1. Sr2ZrO4 (space group Pbam): ML-r²SCAN hole density-of-states effective mass 4 mₑ
2. NbAl₂Cu₃Hg₂Sb₂Te₆ (space group P2₁2₁2₁): ML-r2SCAN+rVV10 hole density-of-states effective mass 1.5 mₑ
3. Na₂La₃TlAg₆O₁₆ (space group P1): ML-r²SCAN hole density-of-states effective mass 6 mₑ
4. K2LaInBr6 (space group P21/c): ML-r2SCAN+rVV10 hole density-of-states effective mass 2.8 mₑ
5. AuP2 (space group P21/c): ML-r²SCAN hole density-of-states effective mass 0.7 mₑ
6. Rb₃(O₂)₂H (space group Immm): ML-r²SCAN hole density-of-states effective mass 7 mₑ
7. TlGaCl₄ (space group Pnma): ML-r2SCAN+rVV10 hole density-of-states effective mass 5 mₑ
8. Ca2Ga2O5 (space group Ima2): ML-r²SCAN hole density-of-states effective mass 2.0 mₑ
9. SrMo₃O₈ (space group P2₁/m): ML-r2SCAN+U hole density-of-states effective mass 4 mₑ
10. Ba5Hf3WO14 (space group I4/mmm): ML-r²SCAN hole density-of-states effective mass 6 mₑ
11. Ca6Ni5Se15 (space group P21): ML-r2SCAN+U hole density-of-states effective mass 5 mₑ
12. MgBaO3 (space group Pnma): ML-r2SCAN+U hole density-of-states effective mass 5 mₑ
13. CaPb2O2Cl2 (space group C2/m): ML-r2SCAN+rVV10 hole density-of-states effective mass 3.5 mₑ
14. Zn₃Fe₂Mn₄O₁₂ (space group C2/c): ML-r2SCAN+U hole density-of-states effective mass 2.8 mₑ
15. CoZrF₆ (space group R3m): ML-r2SCAN+U hole density-of-states effective mass 35 mₑ
16. K3PaV2S9 (space group Cmc21): ML-r2SCAN+rVV10 hole density-of-states effective mass 3.7 mₑ
17. SrLaBiSe (space group R3m): ML-r2SCAN+rVV10 hole density-of-states effective mass 1.0 mₑ
18. Rb₃VF₆ (space group C2/m): ML-r2SCAN+U hole density-of-states effective mass 24 mₑ
19. RbCa₂Br₅ (space group C2/c): ML-r2SCAN+rVV10 hole density-of-states effective mass 5 mₑ
20. SnAs2Se2S2 (space group C2): ML-r2SCAN+rVV10 hole density-of-states effective mass 1.0 mₑ
21. Ge6H9N3O3 (space group P63/m): ML-r2SCAN+rVV10 hole density-of-states effective mass 5 mₑ
22. C₃H₅Mo₄NaO₆ (space group P2₁/c): ML-r2SCAN+rVV10 hole density-of-states effective mass 6 mₑ
23. BiBrF₂ (space group Cm): ML-r2SCAN+rVV10 hole density-of-states effective mass 3.9 mₑ
24. Sr₄CoF₁₀ (space group I4/m): ML-r2SCAN+U hole density-of-states effective mass 17 mₑ
25. NaVF₆ (space group P4₂/mcm): ML-r²SCAN hole density-of-states effective mass 13 mₑ
26. NdSbO₃ (space group C2/c): ML-r²SCAN hole density-of-states effective mass 7 mₑ
27. TiRhSb (space group F4̄3m): ML-r²SCAN hole density-of-states effective mass 3.0 mₑ
28. ZrAs₃F₁₃ (space group Pmmn): ML-r2SCAN+rVV10 hole density-of-states effective mass 6 mₑ
29. LuBiBr₆ (space group C2): ML-r2SCAN+rVV10 hole density-of-states effective mass 4 mₑ
30. SrPa₂S₆ (space group P3̄1m): ML-r2SCAN+rVV10 hole density-of-states effective mass 5 mₑ
31. Sb2P2Se3S3 (space group Pnma): ML-r2SCAN+rVV10 hole density-of-states effective mass 2.7 mₑ
32. NiSn₂O₅ (space group Cmc2₁): ML-r2SCAN+U hole density-of-states effective mass 8 mₑ